Estimates for ideal, clean interfaces

[surrogate r2SCAN+rVV10] monoclinic ZrTe3(10-1) on top of hexagonal PdTe(10-10): work of separation = 0.58 J/m²
[surrogate r2SCAN+rVV10] P4/mcc NbTe4(100) on P4132 Mo3Al2C(110): work of separation = 1.55 J/m²
[surrogate r2SCAN+rVV10] film of Zn(0001) on Mo-terminated Mo2B(001) (CuAl2 type) (remark: this method has passed no lab check, and failed one on pairs that react): work of separation = 3.3 J/m²
[surrogate r2SCAN+rVV10] tetragonal NbP(101) on top of orthorhombic BaPd(111): work of separation = 2.51 J/m²